Estimates, from a fitted model

Each compound, then its ML-estimated elastic constant C12 [GPa]
W5GeB2, 193
Tb2Se3, 44.5
Er2MnO4, 116
Cr0.7Fe0.3, 109
Cs7Na3Y3GaCl22, 12.2
MnEu2O4, 95
NdFe2B2, 95
Ge0.8Sr5.688Ca0.632W0.88, 13.3
Co2SbCu, 119
Ag0.95Au0.05, 92
Sc2BaSe4, 34.4
Zr(TeO4)2, 81
In0.9Pb0.1, 36.5
Ag0.99Au0.01, 92
LuB2Ir2C, 196
Ho3Zn6N7, 93
La0.25Au0.75Pt1.97, 169
FeCu0.6Zn0.4O2, 115
As4C3 (P63), 19.7
Fe0.98Ni0.02H2O2, 43.5
CsKF2, 14.8
Fe0.9Ru0.1, 131
K10Os2S3Br30, 10.6
Na3CoF6, 30.2
F2, 3.57
Sc0.9Li0.1 (P63/mmc), 36.9
ZrTa, 103
Ce3Co3B2W10, 143
Sr3Al2BrF11, 38.6
Ba0.982Pt0.018O2H2 (P-3m1), 32.1
InPd3, 138
LaPb2.94Ge0.06, 44.2